# Properties predicted by machine learning (not first-principles results)

ML-r2SCAN+rVV10 run on triclinic Ag₄Ga₉In₃As₈Se₈ (No. 1) finished: average phonon frequency ⟨ω⟩ = 152 1/cm
ML-DFT (r2SCAN) run on monoclinic Mg₆SeS₅ (No. 12) finished: average phonon frequency ⟨ω⟩ = 218 1/cm
ML-DFT (r2SCAN) run on LiY2AgTe4 (P3m1) finished: average phonon frequency ⟨ω⟩ = 122 1/cm
ML-r2SCAN+rVV10 run on tetragonal Ni₂Ba₂Te₂As (No. 139) finished: average phonon frequency ⟨ω⟩ = 114 1/cm
ML-DFT (r2SCAN) run on orthorhombic Nb₂MgSr₃O₉ (No. 31) finished: average phonon frequency ⟨ω⟩ = 322 1/cm
ML-r2SCAN+rVV10 run on Mn4H25C16S2O (P21212) finished: average phonon frequency ⟨ω⟩ = 1113 1/cm
ML-DFT (r2SCAN) run on orthorhombic Sm₂SiO₄Cr (No. 19) finished: average phonon frequency ⟨ω⟩ = 340 1/cm
ML-DFT (r2SCAN) run on Ir5B4 (P63/mmc) finished: average phonon frequency ⟨ω⟩ = 282 1/cm
ML-r2SCAN+U run on monoclinic Mo₈Sr₇BaO₂₄ (No. 3) finished: average phonon frequency ⟨ω⟩ = 313 1/cm
ML-DFT (r2SCAN) run on orthorhombic In₂LaS₄ (No. 63) finished: average phonon frequency ⟨ω⟩ = 157 1/cm
ML-DFT (r2SCAN) run on La2Ag3P2Se7O3 (Imma) finished: average phonon frequency ⟨ω⟩ = 206 1/cm
ML-DFT (r2SCAN) run on tetragonal PdTl₂F₄ (No. 139) finished: average phonon frequency ⟨ω⟩ = 179 1/cm
ML-DFT (r2SCAN) run on orthorhombic ZrZnN₂ (No. 33) finished: average phonon frequency ⟨ω⟩ = 347 1/cm
ML-DFT (r2SCAN) run on monoclinic BaB₂Se₄ (No. 14) finished: average phonon frequency ⟨ω⟩ = 254 1/cm
ML-DFT (r2SCAN) run on tetragonal YbHTi (No. 129) finished: average phonon frequency ⟨ω⟩ = 381 1/cm
ML-DFT (r2SCAN) run on tetragonal BeZr₂ (No. 140) finished: average phonon frequency ⟨ω⟩ = 218 1/cm